formula	space group	theory	mass per unit volume [g/cm^3]
O7 Rb1 V3	C2, No. 5	ML-r2SCAN+U	3.6
Au3Pb4	C2/m	ML-r²SCAN	13